Estimates for ideal, clean interfaces

## NiSb(0001) on LaB₆(111)
ML-predicted r2SCAN+rVV10 results
work of separation (WoS): 2.64 J/m²

## KPrS₂(10-14) on KSmS₂(10-14)
ML-predicted r2SCAN+rVV10 results
work of separation (WoS): 1.01 J/m²

## CaTiO₃(100) covered by Y(0001)
ML-predicted r2SCAN+rVV10 results
remark: this method failed a lab check: a work of adhesion's change between two substrates
interfacial cleavage energy: 2.25 J/m²

## PdGe(011) on ThP(100)
ML-predicted r2SCAN+rVV10 results
work of separation (WoS): 1.56 J/m²

## WN(10-12) on CaHBr(001)
ML-predicted r2SCAN+rVV10 results
remark: this method failed a lab check: work of separation
work of separation (WoS): 0.49 J/m²

## Hf₃Al₃C₅(0001) on PtCoO₂(01-12)
ML-predicted r2SCAN+rVV10 results
work of separation (WoS): 3.47 J/m²

## Ta(110) on V2C(110) (ζ-Fe2N structure)
ML-predicted r2SCAN+rVV10 results
remark: this method has passed no lab check, and failed one on pairs that react
interfacial cleavage energy: 4.71 J/m²

## Pm-3m YbPd(110) on C2/m In2Si2O7(110)
ML-predicted r2SCAN+rVV10 results
remark: this method failed a lab check: work of separation
work of separation (WoS): 2.05 J/m²

## BaPdS₂(010) on MgB₉N(10-11)
ML-predicted r2SCAN+rVV10 results
work of separation (WoS): 1.5 J/m²

## Ta₂Si(112) on AuSn(0001)
ML-predicted r2SCAN+rVV10 results
work of separation (WoS): 3.16 J/m²

## Al-terminated LiAlO₂(101) covered by AgMg(110)
ML-predicted r2SCAN+rVV10 results
remark: this method failed a lab check: a work of adhesion's change between two substrates
interfacial cleavage energy: 1.58 J/m²

## Fd-3m HfMo2(111) on Pm-3m TiIr3(100)
ML-predicted r2SCAN+rVV10 results
work of separation (WoS): 6.25 J/m²

## YZn(110) on TaN(10-10) [P-6m2]
ML-predicted r2SCAN+rVV10 results
work of separation (WoS): 2.56 J/m²

## P63/mmc Ti3AlC2(0001) on Fd-3m LuRh2(110)
ML-predicted r2SCAN+rVV10 results
work of separation (WoS): 4.66 J/m²

## YSi(010) on hexagonal GaN(0001)A
ML-predicted r2SCAN+rVV10 results
remark: this method failed a lab check: work of separation
work of separation (WoS): 3.14 J/m²

## AuSn₄(010) on Mo(110)
ML-predicted r2SCAN+rVV10 results
work of separation (WoS): 2.96 J/m²

## Pt₃Ge(112) on NaInSe₂(10-14)
ML-predicted r2SCAN+rVV10 results
remark: this method failed a lab check: work of separation
work of separation (WoS): 1.23 J/m²

## Pd₂₀Te₇(01-12) on CaS(100)
ML-predicted r2SCAN+rVV10 results
remark: this method failed a lab check: work of separation
work of separation (WoS): 0.93 J/m²

## TiSi₂(111) [Fddd] on SrS₂(100)
ML-predicted r2SCAN+rVV10 results
remark: this method failed a lab check: work of separation
work of separation (WoS): 1.54 J/m²

## NiSi(111) covered by Pd(111)
ML-predicted r2SCAN+rVV10 results
remark: this method has passed no lab check, and failed one on pairs that react
interfacial cleavage energy: 4.04 J/m²

## Hf(0001) on AlGaN₂(010) [wurtzite (10-10)]
ML-predicted r2SCAN+rVV10 results
remark: this method failed a lab check: work of separation
work of separation (WoS): 3.21 J/m²

## TaP(001) on TiC(100)
ML-predicted r2SCAN+rVV10 results
work of separation (WoS): 3.63 J/m²

## MnPd(001) on ScPd₃(110)
ML-predicted r2SCAN+rVV10 results
work of separation (WoS): 3.77 J/m²

## NiB(110) on InI(001)
ML-predicted r2SCAN+rVV10 results
remark: this method failed a lab check: work of separation
work of separation (WoS): 1.16 J/m²

## Ir₂P(111) on FeCo(110)
ML-predicted r2SCAN+rVV10 results
work of separation (WoS): 3.7 J/m²

## BaMg₂Sb₂(0001) on LiOH(001)
ML-predicted r2SCAN+rVV10 results
work of separation (WoS): 0.53 J/m²

## LaMg₂(100) on RuAl(100)
ML-predicted r2SCAN+rVV10 results
work of separation (WoS): 3.86 J/m²

## P6/mmm VB2(10-11) on Cmcm Y3Ge4(001)
ML-predicted r2SCAN+rVV10 results
work of separation (WoS): 2.66 J/m²

## LaCu₂(0001) on MoP(10-11)
ML-predicted r2SCAN+rVV10 results
work of separation (WoS): 3.06 J/m²

## GaAs(100) on GeSe(001)
ML-predicted r2SCAN+rVV10 results
work of separation (WoS): 0.74 J/m²

## Pt₂Si(112) on IrO₂(110)
ML-predicted r2SCAN+rVV10 results
work of separation (WoS): 2.07 J/m²

## Ni(111) on Ba₂Bi₂O₅(10-1)
ML-predicted r2SCAN+rVV10 results
remark: this method failed a lab check: work of separation
work of separation (WoS): 0.97 J/m²